Surrogate-model predictions

| Compound | Functional | Remark | Work of separation [J/m²] |
|---|---|---|---|
| Pm-3m Ca3BiN(100) on R-3c AlF3(01-12) | ML-r²SCAN+rVV10 | - | 1.51 |
| YbSi2(10-11) on a Ba2Nb5O9(001) substrate | ML-r²SCAN+rVV10 | - | 1.08 |
| ZrGe(010) on a PrCd(100) substrate | ML-r²SCAN+rVV10 | - | 2.29 |
| Rh(100) on an InSb(100) substrate | ML-r²SCAN+rVV10 | this method failed a lab check: work of separation | 3.02 |
| YAg(100) on a Cu3Au(110) substrate | ML-r²SCAN+rVV10 | - | 3.64 |
| Sn(100) on CaF2(110) | ML-r²SCAN+rVV10 | this method failed a lab check: a work of adhesion's change between two substrates | 0.35 |
| Cmcm CaAg(010) on Pmn21 Cu2HgSiS4(010) | ML-r²SCAN+rVV10 | this method failed a lab check: work of separation | 1.16 |
| R-3m RbTbSe2(0001) on P63/mmc SrCuAs(11-20) | ML-r²SCAN+rVV10 | - | 0.47 |
| Ti3InN(100) on a Ga4GeO8(20-1) substrate | ML-r²SCAN+rVV10 | this method failed a lab check: work of separation | 1.11 |
| Pd4Se(001) on a HoS(100) substrate | ML-r²SCAN+rVV10 | - | 2.74 |
| ZrRu(100) on an Au(100) substrate | ML-r²SCAN+rVV10 | - | 3.92 |
| Fm-3m Pt(100) on P6/mmm YCu5(0001) | ML-r²SCAN+rVV10 | - | 5.1 |
| MoP(10-10) on an Y5Si3(10-10) substrate | ML-r²SCAN+rVV10 | - | 2.97 |
| Fm-3m PbS(100) on P21/c NdSe2(100) | ML-r²SCAN+rVV10 | - | 0.83 |
| Ni2In3(01-11) on an ErSb(100) substrate | ML-r²SCAN+rVV10 | - | 1.26 |
| Rh2P(110) on an YGe3(021) substrate | ML-r²SCAN+rVV10 | - | 2.75 |
| SrTiO3(110) on a Ba5Ta4O15(0001) substrate | ML-r²SCAN+rVV10 | - | 0.58 |
| Ru(10-11) on a Cu2SiS3(010) substrate | ML-r²SCAN+rVV10 | this method failed a lab check: work of separation | 2.65 |
| Ag2ZnSnS4(001) on a Bi2MoO6(110) substrate | ML-r²SCAN+rVV10 | - | 0.54 |
| LuRh2(110) on an AlN(11-20) substrate | ML-r²SCAN+rVV10 | this method failed a lab check: work of separation | 2.45 |
| Zr2Si(211) on a SiO2(100) [P41212] substrate | ML-r²SCAN+rVV10 | this method failed a lab check: work of separation | 2.67 |
| WSi2(001) on a NaF(100) substrate | ML-r²SCAN+rVV10 | this method failed a lab check: work of separation | 0.34 |
| Ir(001) on RuO2(100) (rutile structure) | ML-r²SCAN+rVV10 | this method has passed no lab check, and failed one on pairs that react | 2.89 |
| Li(100) on a SiGe(110) substrate | ML-r²SCAN+rVV10 | this method failed a lab check: work of separation | 2.31 |
| Cu3Au(100) on a SrTiO3(110) substrate | ML-r²SCAN+rVV10 | this method failed a lab check: work of separation | 1.15 |
| TmAu(111) on a Cr(111) substrate | ML-r²SCAN+rVV10 | - | 2.81 |
| Co2FeAl(111) on a W2C(101) substrate | ML-r²SCAN+rVV10 | - | 5.04 |
| Pm-3m YbIn(110) on Pnma Ca2Ge(011) | ML-r²SCAN+rVV10 | this method failed a lab check: work of separation | 1.35 |
| YbIn(110) on a PbTi3O7(100) substrate | ML-r²SCAN+rVV10 | this method failed a lab check: work of separation | 2.13 |
| Sn(101) on a CoSi2(110) substrate | ML-r²SCAN+rVV10 | - | 1.86 |
| P6/mmm YCu5(0001) on Pmmn Cu3Al(100) | ML-r²SCAN+rVV10 | - | 3.25 |
| Fm-3m SrS(100) on Fm-3m MgSe(100) | ML-r²SCAN+rVV10 | - | 0.41 |